Within ML-r²SCAN, ScRh₆Ga₅ in #65 is found to have a B/G ratio of 2.55.
Within ML-r²SCAN, SnFe₂W₉ in #164 is found to have a maximum spin moment within an atomic sphere of 2.53 μ_B.